Estimates for ideal, clean interfaces

InGaN2(010) (Pmc21) [wurtzite (10-10)] on ZrS2(0001) (P-3m1) was studied in ML-r2SCAN+rVV10, where its separation work equals 0.59 J m⁻².

I4/mcm BaTe2(112) on Pmc21 ScAlN2(010) [wurtzite (10-10)] was studied in ML-r2SCAN+rVV10, where its separation work equals 1.03 J m⁻².

Within ML-r2SCAN+rVV10, W(110) on Mo-ended SrMoO3(001) (cubic perovskite structure) (remark: this method has passed no lab check, and failed one on pairs that react) is found to have an ideal work of separation (W_sep) of 3.18 J m⁻².

PdCoO2(0001) (R-3m) on MnAs(10-11) (P63/mmc) was studied in ML-r2SCAN+rVV10, where its separation work equals 3.62 J m⁻².

Fm-3m Al(111) on Pbca HfO2(010) was studied in ML-r2SCAN+rVV10 (remark: this method failed a lab check: work of separation), where its separation work equals 1.44 J m⁻².

Within ML-r2SCAN+rVV10, P4/nmm TmOI(001) on I41/a BaMoO4(001) is found to have a separation work of 0.33 J m⁻².

Within ML-r2SCAN+rVV10, a Hf(0001)/V-terminated A15-type V3Si(111) stack (remark: this method has passed no lab check, and failed one on pairs that react) is found to have an ideal work of separation (W_sep) of 4.14 J m⁻².

Ag(110) (Fm-3m) on Ge(111) (Fd-3m) was studied in ML-r2SCAN+rVV10 (remark: this method failed a lab check: work of separation), where its separation work equals 1.78 J m⁻².

Cs2S(101) (Pnma) on AgScO2(0001) (R-3m) was studied in ML-r2SCAN+rVV10, where its separation work equals 1.47 J m⁻².

Within ML-r2SCAN+rVV10, Nb3Au(100) (Pm-3n) on TiO2(112) (I41/amd) (remark: this method failed a lab check: work of separation) is found to have a separation work of 2.79 J m⁻².

a Sb(0001)/B-terminated aluminium diboride-type AlB2(0001) stack was studied in ML-r2SCAN+rVV10 (remark: this method has passed no lab check, and failed one on pairs that react), where its ideal work of separation (W_sep) equals 0.51 J m⁻².

Within ML-r2SCAN+rVV10, Fd-3m HfMo2(100) on I4/mcm SrS2(001) (remark: this method failed a lab check: work of separation) is found to have a separation work of 3.33 J m⁻².

ScSb(100) (Fm-3m) on NdGa2(10-12) (P6/mmm) was studied in ML-r2SCAN+rVV10, where its separation work equals 1.54 J m⁻².

Within ML-r2SCAN+rVV10, Na(100) (Im-3m) on RbSmO2(0001) (R-3m) (remark: this method failed a lab check: work of separation) is found to have a separation work of 0.16 J m⁻².

Within ML-r2SCAN+rVV10, Xe(110) (Fm-3m) on InGaAs2(112) (P-4m2) [zincblende (110)] is found to have a separation work of 0.22 J m⁻².

P-3m1 Ta2C(01-11) on Pm-3m NdCd(110) was studied in ML-r2SCAN+rVV10, where its separation work equals 2.55 J m⁻².

Within ML-r2SCAN+rVV10, P6/mmm HfB2(11-20) on Fm-3m ThN(100) is found to have a separation work of 3.1 J m⁻².

NbAs(001) (I41md) on Cr3C2(001) (Pnma) was studied in ML-r2SCAN+rVV10, where its separation work equals 4.47 J m⁻².

Within ML-r2SCAN+rVV10, I41/amd WB(001) on P-3m1 CaCd2As2(0001) (remark: this method failed a lab check: work of separation) is found to have a separation work of 1.2 J m⁻².

PaN(100) (Fm-3m) on HfTe2(0001) (P-3m1) was studied in ML-r2SCAN+rVV10, where its separation work equals 1.44 J m⁻².

Within ML-r2SCAN+rVV10, Ti3Se4(10-10) (P63/m) on ZnSe(110) (F-43m) (remark: this method failed a lab check: work of separation) is found to have a separation work of 0.81 J m⁻².

Within ML-r2SCAN+rVV10, Co2MnSi(110) (Fm-3m) on Sr2NBr(10-14) (R-3m) (remark: this method failed a lab check: work of separation) is found to have a separation work of 1.06 J m⁻².

MgB2(10-11) (P6/mmm) on Pd2Si(11-21) (P-62m) was studied in ML-r2SCAN+rVV10, where its separation work equals 2.41 J m⁻².

Within ML-r2SCAN+rVV10, Fm-3m Ag(111) on Fd-3m MgCu2(110) is found to have a separation work of 2.29 J m⁻².